Rough figures, taken from calculations and perturbed at random

## boron nitride (BN) [F-43m, No. 216], interstitial vanadium diffusion, zinc-blende, q = +2, unpaired electrons: 3
approximate DFT-r2SCAN results
remark: If the spin changes on the way, to 1 unpaired electrons, the barrier in r2SCAN could be as low as 1.42 eV; If the spin changes on the way, to 1 unpaired electrons, the barrier in HSE06 could be as low as 1.44 eV
migration energy (E$_{m}$) for three-dimensional transport: 2.06 eV

## wurtzite GaN, Cd_Ga-Si_Ga pair
approximate HSE06 results
pair binding energy for a Fermi level at the conduction band's bottom: 0.18 eV

## polar orthorhombic HfO2, La on Hf's site next to Zr on Hf's site
approximate HSE06 results
remark: the host may rearrange around La_Hf–Zr_Hf(+1)
transition level above valence band (+1/0): -0.04 eV

## α-Al2O3 [R-3c], C on O's site next to Mg on Al's site
approximate HSE06 results
binding energy (positive if they attract) (C_O(+2) + Mg_Al(-1) → C_O–Mg_Al(+1)): 1.09 eV